Approximate values: calculated results with some random noise added.

The approximate r2SCAN+rVV10 with HSE06 band edges data give the valence band offset of Cd₂GeAs₄ with respect to Te for the orthorhombic Cd₂GeAs₄ (001)/trigonal Te (10-10) heterojunction as -0.2 eV.
Estimated binding energy (neutral defects, positive means attraction) for C on As's site next to C on As's site in zinc-blende AlAs (F-43m) (approximate hybrid DFT (HSE06)): about -0.51 eV.
Going by approximate r2SCAN+rVV10 with HSE06 band edges, the conduction band offset of Mo₀.₇₅W₀.₂₅S₂ with respect to MoSe₂ for Mo0.75W0.25S2 on MoSe2 should be about -0.2 eV.
Modelling a largely disordered NiPb electrode on Al₂O₃, interfacial oxygen 7 nm⁻² (remark: a learned potential made the glass) with approximate DFT (r2SCAN), one finds that the work of separation with slabs frozen at the interface geometry is 2.1 J/m2.
With the approximate DFT (r2SCAN) functional, the diffusion activation energy Q for diffusion of tungsten-site chromium via tungsten vacancies in cubic W (Im-3m, No. 229, bcc) (remark: The final single points moved r2SCAN's barrier by +0.25 eV, so it depends on the k-points, or on which electronic state a run finds) works out to 6.1 eV.
Using approximate DFT (r2SCAN), we find that the energy barrier for migration along [0 0 1] for interstitial sulfur diffusion in tetragonal O4 Si1 Zr1 (I4₁/amd, No. 141, zircon-type, q=-2) (remark: In r2SCAN a form with the displaced host atom further from the guest, or the host further rearranged, lies up to 0.7 eV below the lowest compact form) is 0.12 eV.
For interstitial lanthanum diffusion in tetragonal O2 Ti1 (I4₁/amd, No. 141, anatase, q=+3), approximate hybrid DFT (HSE06) gives the migration energy in the (0 0 1) plane as about 1.90 eV.
The approximate r2SCAN+rVV10 with HSE06 band edges value of the conduction band offset of LaOBr with respect to ZrSeS for LaOBr on ZrSeS is 2.09 eV.
The approximate DFT (r2SCAN) prediction for the segregation energy from bulk In₀.₅Ga₀.₅As of S in place of As at the interface of In0.5Al0.5As on In0.5Ga0.5As(001) (1.44×10¹⁴ per cm²) is about -0.03 eV.
